BiAs (space group R-3m, No. 166) by ML-r2SCAN+rVV10 -> estimated band gap 0.0 eV
Ca4TiSi3Sn4S16 (space group P-1) by ML-r2SCAN+rVV10 -> estimated band gap 1.0 eV
Zn2Sn3Se6S2 (space group P213) by ML-r2SCAN+rVV10 -> estimated band gap 0.7 eV
BiAu4Ca3 (space group R-3m, No. 166) by ML-r2SCAN meta-GGA -> estimated band gap 0.0 eV
Ti2SnO6 (space group C2/m) by ML-r2SCAN meta-GGA -> estimated band gap 2.5 eV
Ga2Nb8Ge (space group C2/m, No. 12) by ML-r2SCAN meta-GGA -> estimated band gap 0.0 eV
Ba3Ag3Zn (space group P-6m2) by ML-r2SCAN meta-GGA -> estimated band gap 0.0 eV
Ru4NbAs16 (space group C2/c, No. 15) by ML-r2SCAN meta-GGA -> estimated band gap 0.0 eV
AgSc8Ge3P6 (space group P-3, No. 147) by ML-DFT (PBEsol) -> estimated band gap 0.0 eV
VNpBa2O6 (space group Fm-3m, No. 225) by ML-r2SCAN+rVV10 -> estimated band gap 0.2 eV
CuRu5Sc6 (space group P-3m1, No. 164) by ML-DFT (PBEsol) -> estimated band gap 0.0 eV
CeMnRuGe2 (space group I-4m2) by ML-r2SCAN meta-GGA -> estimated band gap 0.0 eV